These calculated values have been blurred a little, so none is exact.

Evaluating the binding energy (positive if they attract) (Cu_Zn(0) + v_O(+1) → Cu_Zn–v_O(+1)) for a copper-for-zinc substitution paired with a vacancy on the oxygen sublattice in wurtzite ZnO with approximate PBE0 gives about 0.66 eV.
For the binding energy (positive if they attract) (Fermi level at mid-gap) for a nitrogen-for-oxygen substitution paired with a tungsten-for-hafnium substitution in ZrHfO4 (Pc, ordered mixed crystal) (remark: a level of N_O–W_Hf may be missing), the approximate HSE06 value is 1.6 eV.
The approximate HSE06 data give the binding energy (positive if they attract) (C_N(0) + P_N(0) → C_N–P_N(0)) for a carbon-for-nitrogen substitution paired with a phosphorus-for-nitrogen substitution in alpha-GaN as 0.03 eV.
The short answer is that the approximate HSE06 binding energy (positive if they attract) (Fermi level at the valence band's top) for a magnesium-for-gallium substitution paired with a hydrogen interstitial in zinc-blende GaP is 0.83 eV.
The short answer is that the approximate PBE0 binding energy (positive if they attract) (Al_Zr(-1) + C_O(-2) → Al_Zr–C_O(-3)) for an aluminum-for-zirconium substitution paired with a carbon-for-oxygen substitution in monoclinic ZrO2 is about -0.80 eV.
The approximate r2SCAN prediction for the binding energy (positive if they attract) (Mg_Hf(0) + S_O(+4) → Mg_Hf–S_O(+4)) of Mg on Hf's site next to S on O's site in monoclinic HfO2 (P21/c) (remark: Mg_Hf–S_O(+4) may not be converged) is about 3.66 eV.
For an aluminum-for-hafnium substitution paired with a zirconium-for-hafnium substitution in ferroelectric orthorhombic HfO2, the approximate HSE06 binding energy (positive if they attract) (Al_Hf(-1) + Zr_Hf(0) → Al_Hf–Zr_Hf(-1)) is 0.29 eV.
The approximate HSE06 binding energy (positive if they attract) (Hf_Ga(+1) + v_Ga(0) → Hf_Ga–v_Ga(+1)) for Hf on Ga's site next to a vacancy of Ga in β-Ga2O3 (C2/m) (remark: the host may rearrange around Hf_Ga–v_Ga(+1); Hf_Ga–v_Ga can rearrange into a lower defect; v_Ga can rearrange into a lower defect) is about 0.21 eV.
The binding energy (positive if they attract) (Fermi level at the host's own trapped hole's level) obtained with approximate HSE06 for a fluorine-for-oxygen substitution paired with a zinc-for-indium substitution in bixbyite In2O3 (Ia-3) (remark: the host may rearrange around Zn_In(+1)) is 0.0 eV.
The approximate HSE06 result for the binding energy (positive if they attract) (Al_In(0) + Si_In(+1) → Al_In–Si_In(+1)) of an aluminum-for-indium substitution paired with a silicon-for-indium substitution in c-In2O3 is about 0.33 eV.
For the binding energy (positive if they attract) (Be_Al(-1) + Y_Al(0) → Be_Al–Y_Al(-1)) of Be on Al's site next to Y on Al's site in wurtzite AlN (P63mc), approximate r2SCAN yields 0.20 eV.
Applied to a scandium-for-silicon substitution paired with a vacancy on the carbon sublattice in 4H-SiC (P6_3mc), approximate r2SCAN gives the binding energy (positive if they attract) (Sc_Si(-1) + v_C(+1) → Sc_Si–v_C(0)) as about 2.9 eV.
Approximate PBE0 | an yttrium-for-hafnium substitution paired with a hydrogen interstitial in monoclinic HfO2 (P2_1/c) | binding energy (positive if they attract) (Y_Hf(0) + H_i(+1) → Y_Hf–H_i(+1)) | about 0.7 eV
Entry for a scandium-for-aluminum substitution paired with a scandium-for-aluminum substitution in wurtzite AlN (P6_3mc): approximate HSE06 binding energy (positive if they attract) (Fermi level at the conduction band's bottom) = about 0.88 eV.
In the case of a magnesium-for-zirconium substitution paired with a hydrogen interstitial in m-ZrO2 (remark: the host may rearrange around Mg_Zr–H_i(+1); the host may rearrange around Mg_Zr(+2)), the binding energy (positive if they attract) (Fermi level at the host's own trapped hole's level) from approximate HSE06 is -0.47 eV.
For an indium-for-gallium substitution paired with a lithium interstitial in zinc-blende GaAs (F-43m), the binding energy (positive if they attract) (In_Ga(0) + Li_i(+1) → In_Ga–Li_i(+1)) at the approximate r2SCAN level of theory is 0.55 eV.
Going by approximate HSE06, the binding energy (positive if they attract) (C_O(+6) + v_O(+2) → C_O–v_O(+8)) for a carbon-for-oxygen substitution paired with a vacancy on the oxygen sublattice in ZrHfO4 (Pc, ordered mixed crystal) (remark: the host may rearrange around C_O–v_O(+8); C_O–v_O(+8) may not be converged; the host may rearrange around C_O(+6); C_O(+6) may not be converged) should be -0.46 eV.
